Crystal  Method  Remark  Static relative permittivity εr
amorphous Hf-Zr-O-N (cation ratio Hf:Zr = 81:19, N/(N+O) = 0.5)  ML-r²SCAN  a learned potential made the glass  26.2
amorphous Al₀.₅₁Nb₀.₄₉Ox  ML-r²SCAN  a learned potential made the glass  14.5
amorphous Sn₀.₅₆In₀.₂₆Al₀.₁₈Ox  ML-r²SCAN  a learned potential made the glass  14.2
amorphous Mo51Sn32Hf17 oxide  ML-r²SCAN  a learned potential made the glass  13.0
amorphous As23Ge28Te49  ML-r²SCAN  a learned potential made the glass  23.0
amorphous B₀.₃₄Hf₀.₃Y₀.₂Mg₀.₁₆Ox  ML-r²SCAN  a learned potential made the glass  12.8
amorphous Ni78Ga22 oxynitride with 44% N  ML-r²SCAN  a learned potential made the glass  14.9
amorphous SiSrHfOx (Si:Sr:Hf = 83:10:7)  ML-r²SCAN  a learned potential made the glass  5.44
amorphous B86Hf10Mo4 oxide  ML-r²SCAN  a learned potential made the glass  4.82
amorphous Ti₀.₅₃Zn₀.₂₉In₀.₁₁Ga₀.₀₇Ox  ML-r²SCAN  a learned potential made the glass  22.4
amorphous Zr₀.₃₂Ti₀.₂₅Bi₀.₂₄Al₀.₁₉Ox  ML-r²SCAN  a learned potential made the glass  22.5
amorphous Si-Ca-O-N (cation ratio Si:Ca = 62:38, N/(N+O) = 0.06)  ML-r²SCAN  a learned potential made the glass  7.8
amorphous Al34B33La33 oxynitride with 50% N  ML-r²SCAN  a learned potential made the glass  15.2
amorphous Hf₀.₇₃Al₀.₁₄Zr₀.₁₃Ox  ML-r²SCAN  a learned potential made the glass  18.6
amorphous Si-B-Ta-O-N (cation ratio Si:B:Ta = 74:20:6, N/(N+O) = 0.67)  ML-r²SCAN  a learned potential made the glass  7.34
amorphous Si₀.₅₆Ta₀.₂₆Y₀.₁₈Ox  ML-r²SCAN  a learned potential made the glass  8.6